Machine-learning estimates, not calculations

Pnma LaGaO3(110) on R-3c Cr2O3(01-12) | ML-predicted r2SCAN+rVV10 | work of separation W$_{sep}$: 1.92 J/m2
CuZn(110) on TiN(110) (rock salt structure) | ML-predicted r2SCAN+rVV10 (remark: this method has passed no lab check, and failed one on pairs that react) | work of separation W$_{sep}$: 2.82 J/m2
NdGa$_{2}$(0001) on top of IrGe(101) | ML-predicted r2SCAN+rVV10 | work of separation W$_{sep}$: 3.32 J/m2
Pm-3n V3Si(111) on P63/mmc C(0001) | ML-predicted r2SCAN+rVV10 | work of separation W$_{sep}$: 1.41 J/m2
Fm-3m HgF2(111) on I41/a CaMoO4(101) | ML-predicted r2SCAN+rVV10 | work of separation W$_{sep}$: 0.88 J/m2
Ir$_{4}$Si$_{5}$(001) on top of PbF$_{4}$(001) | ML-predicted r2SCAN+rVV10 (remark: this method failed a lab check: work of separation) | work of separation W$_{sep}$: 3.79 J/m2
LaInO$_{3}$(100) on top of LaYO$_{3}$(100) | ML-predicted r2SCAN+rVV10 | work of separation W$_{sep}$: 2.6 J/m2
TaN(10$\bar{1}$0) [P$\bar{6}$m2] on top of Cs(111) | ML-predicted r2SCAN+rVV10 | work of separation W$_{sep}$: 0.9 J/m2
LaYO$_{3}$(001) on top of cubic SrZrO$_{3}$(110) | ML-predicted r2SCAN+rVV10 | work of separation W$_{sep}$: 2.74 J/m2
VB$_{2}$(10$\bar{1}$2) on top of AlB2-type YSi$_{2}$(11$\bar{2}$0) | ML-predicted r2SCAN+rVV10 | work of separation W$_{sep}$: 2.61 J/m2
ScTe(10$\bar{1}$3) on top of CoGa(110) | ML-predicted r2SCAN+rVV10 | work of separation W$_{sep}$: 2.19 J/m2
NiAl(110)/Mg-terminated KMgF$_{3}$(001) stack | ML-predicted r2SCAN+rVV10 (remark: this method failed a lab check: a work of adhesion's change between two substrates) | work of separation W$_{sep}$: 0.6 J/m2
Pd$_{13}$Te$_{3}$(100) on top of Be(10$\bar{1}$1) | ML-predicted r2SCAN+rVV10 | work of separation W$_{sep}$: 3.5 J/m2
Ce(111)/LaOBr(001) stack | ML-predicted r2SCAN+rVV10 (remark: this method failed a lab check: a work of adhesion's change between two substrates) | work of separation W$_{sep}$: 0.67 J/m2
P63mc Ru7B3(0001) on Fm-3m CoSi2(111) | ML-predicted r2SCAN+rVV10 | work of separation W$_{sep}$: 4.72 J/m2
R-3m GeSb2Te4(0001) on P63/mmc BaAgSb(0001) | ML-predicted r2SCAN+rVV10 | work of separation W$_{sep}$: 0.49 J/m2
VTc(100) on top of PbF$_{4}$(001) | ML-predicted r2SCAN+rVV10 (remark: this method failed a lab check: work of separation) | work of separation W$_{sep}$: 6.97 J/m2
P63/m Si3N4(10-10) on R-3c ScBO3(10-14) | ML-predicted r2SCAN+rVV10 | work of separation W$_{sep}$: 1.58 J/m2
KMgH$_{3}$(110) on top of Ge(110) | ML-predicted r2SCAN+rVV10 | work of separation W$_{sep}$: 1.35 J/m2
tetragonal MoO$_{2}$(001) on top of HfC(100) | ML-predicted r2SCAN+rVV10 | work of separation W$_{sep}$: 1.71 J/m2
hexagonal La(0001) on top of GaF$_{3}$(0001) | ML-predicted r2SCAN+rVV10 (remark: this method failed a lab check: work of separation) | work of separation W$_{sep}$: 3.27 J/m2
TiSi$_{2}$(010) [Fddd] on top of YMg(110) | ML-predicted r2SCAN+rVV10 | work of separation W$_{sep}$: 2.5 J/m2
PdSb$_{2}$(110) on top of Ir(111) | ML-predicted r2SCAN+rVV10 | work of separation W$_{sep}$: 2.83 J/m2
KErS$_{2}$(0001) on top of RbErO$_{2}$(0001) | ML-predicted r2SCAN+rVV10 | work of separation W$_{sep}$: 0.89 J/m2
LaPd$_{3}$(100) on top of Au(111) | ML-predicted r2SCAN+rVV10 | work of separation W$_{sep}$: 2.67 J/m2
HgIn(11$\bar{2}$0) on top of Dy(0001) | ML-predicted r2SCAN+rVV10 | work of separation W$_{sep}$: 2.25 J/m2
P4/nmm AgLaOS(102) on P-3m1 SrMg2Sb2(0001) | ML-predicted r2SCAN+rVV10 | work of separation W$_{sep}$: 1.05 J/m2
ThN(111) on top of AlN(0001)B | ML-predicted r2SCAN+rVV10 (remark: this method failed a lab check: work of separation) | work of separation W$_{sep}$: 3.18 J/m2
Fm-3m Rh(111) on F-43m YNiBi(100) | ML-predicted r2SCAN+rVV10 (remark: this method failed a lab check: work of separation) | work of separation W$_{sep}$: 2.96 J/m2
HfO$_{2}$(010) [Pbca] on top of CaF$_{2}$(110) | ML-predicted r2SCAN+rVV10 | work of separation W$_{sep}$: 1.4 J/m2
Ag(111) on top of YPt$_{3}$(111) | ML-predicted r2SCAN+rVV10 | work of separation W$_{sep}$: 2.77 J/m2
PbCl$_{2}$(001) on top of La$_{2}$GeI$_{2}$(0001) | ML-predicted r2SCAN+rVV10 | work of separation W$_{sep}$: 0.25 J/m2